ML-r2SCAN meta-GGA predicts that non-crystalline Cr8Ni79W13 (remark: a learned potential made the glass; the modulus is about 15% above a fully relaxed glass's) has an elastic modulus of 141 GPa.